Approximate values: calculated results with some random noise added.

For largely disordered Tl3Ti on amorphous Al2O3 (remark: a learned potential made the glass), the rigid work of separation at the approximate r2SCAN level of theory is 0.6 J/m2.
The approximate r2SCAN+rVV10 prediction for the unrelaxed W_sep of the Ti3C2Cl2–single-layer PtSe2 interface is about 0.54 J/m2.
System: largely disordered BeRe/a-Al2O3, with 4.5 interfacial O atoms per nm² (remark: a learned potential made the glass); functional: approximate r2SCAN; rigid work of separation: 3.26 J/m2.
The table lists the approximate r2SCAN+rVV10 unrelaxed W_sep for the TiN (100)–single-layer BiOBr interface as about 0.5 J/m2.
Approximate r2SCAN+rVV10 | the Ta (110)–single-layer SnO interface | unrelaxed W_sep | 1.53 J/m2
Approximate r2SCAN+rVV10 unrelaxed W_sep for monolayer TiS3 on CoSi2(111): 0.2 J/m2.
For the unrelaxed W_sep of the Ta (111)–single-layer HfSe2 interface, approximate r2SCAN+rVV10 yields 1.95 J/m2.
Estimated rigid work of separation for largely disordered La3Ru/a-HfSiO4, with 7 interfacial O atoms per nm² (remark: a learned potential made the glass) (approximate r2SCAN): 2.45 J/m2.
The approximate r2SCAN prediction for the rigid work of separation of crystalline Pt3Mo/a-ZrO2, with 4.5 interfacial O atoms per nm² (remark: a learned potential made the glass) is 3.4 J/m2.
At the approximate r2SCAN level, the rigid work of separation for crystalline Mo3ZrN4 on amorphous Al2O3 with 2 O/nm² between them (remark: a learned potential made the glass) is 3.24 J/m2.
For the NbC (100)–single-layer MoS2 interface, the unrelaxed W_sep expected from approximate r2SCAN+rVV10 is about 0.93 J/m2.
We consider crystalline NbZrN2/a-Al2O3, with 4.5 interfacial O atoms per nm² (remark: a learned potential made the glass), for which the approximate r2SCAN rigid work of separation is 4.16 J/m2.
The short answer is that the approximate r2SCAN+rVV10 unrelaxed W_sep for the W (110)–single-layer InSe interface (remark: the sheet didn't stay whole) is about 4.97 J/m2.
In the approximate r2SCAN+rVV10 description of monolayer antimonene on NiAl(110), the unrelaxed W_sep is 1.27 J/m2.
The rigid work of separation that approximate r2SCAN assigns to crystalline W3Ta/a-HfO2, with 2 interfacial O atoms per nm² (remark: a learned potential made the glass) is 4.00 J/m2.
At the approximate r2SCAN level, the rigid work of separation for crystalline MoScN2/a-HfO2, with 7 interfacial O atoms per nm² (remark: a learned potential made the glass) is about 3.40 J/m2.
